Rough figures, taken from calculations and perturbed at random

## α-Al2O3 in R-3c, F on O's site next to Zr on Al's site
approximate hybrid DFT (HSE06) results
binding energy (F_O• + Zr_Al′ → (F_O–Zr_Al)×, > 0 is attractive): 1.07 eV

## β-silicon nitride, Ti–vacancy complex (Ti_Si–V_Si)
approximate hybrid DFT (HSE06) results
remark: Ti_Si–v_Si(-4) may not be converged; Ti_Si–v_Si can rearrange into a lower defect; v_Si(-4) may not be converged; v_Si can rearrange into a lower defect
binding energy (Fermi level at the conduction band minimum, > 0 is attractive): -0.8 eV

## hexagonal boron nitride, He diffusing interstitially, net charge 0
approximate hybrid DFT (HSE06) results
migration energy in the (0 0 1) plane: 0.19 eV

## monoclinic gallium oxide, Li–Zr complex (Li_Ga–Zr_Ga)
approximate hybrid DFT (HSE06) results
binding energy (Li_Ga• + Zr_Ga• → (Li_Ga–Zr_Ga)••, > 0 is attractive): -0.28 eV

## alpha-tin monoxide, F–In complex (F_O–In_Sn)
approximate hybrid DFT (HSE06) results
binding energy (Fermi level at the conduction band minimum, > 0 is attractive): 0.55 eV

## rutile germanium dioxide in P42/mnm, tetragonal, As–N complex (As_Ge–N_O)
approximate hybrid DFT (HSE06) results
binding energy (neutral defects, > 0 is attractive): 2.21 eV

## bixbyite indium oxide in Ia-3, cubic, Hf–O complex (Hf_In–O_i)
approximate hybrid DFT (HSE06) results
binding energy (Hf_In• + O_i′′ → (Hf_In–O_i)′, > 0 is attractive): 1.48 eV

## polar orthorhombic hafnium oxide, O-vacancy-assisted migration of O-site C, doubly negative
approximate hybrid DFT (HSE06) results
ΔEm ([0 0 1] direction): 3.29 eV